Estimates, from a fitted model

Columns: ML-estimated volume per atom [Å³/atom]; ML-estimated total thermal conductivity [W/(m K)]
Sr3Ge2Ga6O16 = 13.17 2.1
K3LaB2O6 = 15.27 1.5
Mg2Mn8H5S2O6 = 11.54 2.9
Cs3Sb3S4I4 = 37.4 0.48
Ce4FeAs2Se10 = 24.8 0.9
Rb3NbTe4O16 = 15.58 1.7
CsMnCO3F = 15.42 1.4
LiH9C4IS = 12.27 1.5